{"compound": "melt-quenched amorphous La21.8Ti11.5Zr3.7O63", "method": "ML-r2SCAN with HSE06's shift", "remark": "a learned potential made the glass; this method failed a lab check", "estimated Tauc gap [eV]": 4.68}
{"compound": "amorphous Y82La11Si7 oxide", "method": "ML-r2SCAN with HSE06's shift", "remark": "a learned potential made the glass; this method failed a lab check", "estimated Tauc gap [eV]": 5.32}
{"compound": "amorphous Ag33W67", "method": "ML-r2SCAN with HSE06's shift", "remark": "a learned potential made the glass; this method failed a lab check", "estimated Tauc gap [eV]": 2.50}
{"compound": "melt-quenched amorphous Mg31.5Ga10.6In4.2O53.7", "method": "ML-r2SCAN with HSE06's shift", "remark": "a learned potential made the glass; this method failed a lab check", "estimated Tauc gap [eV]": 3.47}
{"compound": "melt-quenched amorphous Si–La–B–Al–O–N (27.6 at.% Si, 4 at.% La, 2.9 at.% B, 1.8 at.% Al, 54.8 at.% O and 8.9 at.% N)", "method": "ML-r2SCAN with HSE06's shift", "remark": "a learned potential made the glass; this method failed a lab check", "estimated Tauc gap [eV]": 5.85}
{"compound": "melt-quenched amorphous GaAlTeSe (atomic ratio Ga:Al:Te:Se = 28:24:21:27)", "method": "ML-r2SCAN with HSE06's shift", "remark": "a learned potential made the glass; this method failed a lab check", "estimated Tauc gap [eV]": 1.67}
{"compound": "amorphous Hf97Al3 oxynitride with 26% N", "method": "ML-r2SCAN with HSE06's shift", "remark": "a learned potential made the glass; this method failed a lab check", "estimated Tauc gap [eV]": 3.77}
{"compound": "amorphous Si53Ga23Se24", "method": "ML-r2SCAN with HSE06's shift", "remark": "a learned potential made the glass; this method failed a lab check", "estimated Tauc gap [eV]": 1.26}
{"compound": "amorphous Ta65Ge23Hf12 oxide", "method": "ML-r2SCAN with HSE06's shift", "remark": "a learned potential made the glass; this method failed a lab check", "estimated Tauc gap [eV]": 4.86}
{"compound": "melt-quenched amorphous GeSeS (atomic ratio Ge:Se:S = 9:82:9)", "method": "ML-r2SCAN with HSE06's shift", "remark": "a learned potential made the glass; this method failed a lab check", "estimated Tauc gap [eV]": 1.60}
{"compound": "amorphous Ni82Hf18 oxide", "method": "ML-r2SCAN with HSE06's shift", "remark": "a learned potential made the glass; this method failed a lab check", "estimated Tauc gap [eV]": 4.24}
{"compound": "amorphous Zr50Ca41Bi9 oxynitride with 19% N", "method": "ML-r2SCAN with HSE06's shift", "remark": "a learned potential made the glass; this method failed a lab check", "estimated Tauc gap [eV]": 3.48}
{"compound": "melt-quenched amorphous AsTeSe (atomic ratio As:Te:Se = 5:82:13)", "method": "ML-r2SCAN with HSE06's shift", "remark": "a learned potential made the glass; this method failed a lab check", "estimated Tauc gap [eV]": 0.54}
{"compound": "melt-quenched amorphous Hf23.3Lu7.8Al4.2O64.7", "method": "ML-r2SCAN with HSE06's shift", "remark": "a learned potential made the glass; this method failed a lab check", "estimated Tauc gap [eV]": 5.54}
{"compound": "amorphous Si81Ge14Ca5 oxide", "method": "ML-r2SCAN with HSE06's shift", "remark": "a learned potential made the glass; this method failed a lab check", "estimated Tauc gap [eV]": 6.16}
{"compound": "melt-quenched amorphous Al19.5Zr10.7Sr9.5O60.2", "method": "ML-r2SCAN with HSE06's shift", "remark": "a learned potential made the glass; this method failed a lab check", "estimated Tauc gap [eV]": 5.53}
{"compound": "melt-quenched amorphous ZrSiSbTe (atomic ratio Zr:Si:Sb:Te = 9:10:3:78)", "method": "ML-r2SCAN with HSE06's shift", "remark": "a learned potential made the glass; this method failed a lab check", "estimated Tauc gap [eV]": 0.79}
{"compound": "melt-quenched amorphous Zr–Si–Hf–O–N (23.1 at.% Zr, 5.9 at.% Si, 5.5 at.% Hf, 58.3 at.% O and 7.2 at.% N)", "method": "ML-r2SCAN with HSE06's shift", "remark": "a learned potential made the glass; this method failed a lab check", "estimated Tauc gap [eV]": 4.21}
{"compound": "melt-quenched amorphous Si26.5Ba7.5Hf1.8O64.2", "method": "ML-r2SCAN with HSE06's shift", "remark": "a learned potential made the glass; this method failed a lab check", "estimated Tauc gap [eV]": 6.37}
{"compound": "melt-quenched amorphous La21.4Ti15.5O63.1", "method": "ML-r2SCAN with HSE06's shift", "remark": "a learned potential made the glass; this method failed a lab check", "estimated Tauc gap [eV]": 4.63}
{"compound": "melt-quenched amorphous Hf22.9Al8.3Si3.5O65.3", "method": "ML-r2SCAN with HSE06's shift", "remark": "a learned potential made the glass; this method failed a lab check", "estimated Tauc gap [eV]": 5.68}
{"compound": "melt-quenched amorphous Ta12.9Si8.5Ti7.9La2.2O68.5", "method": "ML-r2SCAN with HSE06's shift", "remark": "a learned potential made the glass; this method failed a lab check", "estimated Tauc gap [eV]": 4.48}
{"compound": "melt-quenched amorphous Hf–Sc–Al–O–N (15.2 at.% Hf, 15.2 at.% Sc, 10.7 at.% Al, 37.6 at.% O and 21.2 at.% N)", "method": "ML-r2SCAN with HSE06's shift", "remark": "a learned potential made the glass; this method failed a lab check", "estimated Tauc gap [eV]": 3.74}
{"compound": "melt-quenched amorphous Ti–Sr–O–N (34.2 at.% Ti, 4.7 at.% Sr, 37.3 at.% O and 23.8 at.% N)", "method": "ML-r2SCAN with HSE06's shift", "remark": "a learned potential made the glass; this method failed a lab check", "estimated Tauc gap [eV]": 3.09}
{"compound": "melt-quenched amorphous AlAs (atomic ratio Al:As = 16:84)", "method": "ML-r2SCAN with HSE06's shift", "remark": "a learned potential made the glass; this method failed a lab check", "estimated Tauc gap [eV]": 1.33}
{"compound": "melt-quenched amorphous AsSbTeSe (atomic ratio As:Sb:Te:Se = 20:28:16:36)", "method": "ML-r2SCAN with HSE06's shift", "remark": "a learned potential made the glass; this method failed a lab check", "estimated Tauc gap [eV]": 1.00}
{"compound": "melt-quenched amorphous Ti14.1Hf9.6Ta8.3O68.1", "method": "ML-r2SCAN with HSE06's shift", "remark": "a learned potential made the glass; this method failed a lab check", "estimated Tauc gap [eV]": 4.25}
{"compound": "amorphous Ta59Bi21Ti12La8 oxide", "method": "ML-r2SCAN with HSE06's shift", "remark": "a learned potential made the glass; this method failed a lab check", "estimated Tauc gap [eV]": 4.24}
{"compound": "amorphous B71Fe23Si6 oxide", "method": "ML-r2SCAN with HSE06's shift", "remark": "a learned potential made the glass; this method failed a lab check", "estimated Tauc gap [eV]": 4.83}
{"compound": "amorphous Te51Bi49 oxide", "method": "ML-r2SCAN with HSE06's shift", "remark": "a learned potential made the glass; this method failed a lab check", "estimated Tauc gap [eV]": 3.49}
{"compound": "melt-quenched amorphous Si–Hf–O–N (31.3 at.% Si, 6 at.% Hf, 38.9 at.% O and 23.8 at.% N)", "method": "ML-r2SCAN with HSE06's shift", "remark": "a learned potential made the glass; this method failed a lab check", "estimated Tauc gap [eV]": 4.40}
{"compound": "melt-quenched amorphous Si26.4Zr4.7B2.7O66.2", "method": "ML-r2SCAN with HSE06's shift", "remark": "a learned potential made the glass; this method failed a lab check", "estimated Tauc gap [eV]": 6.17}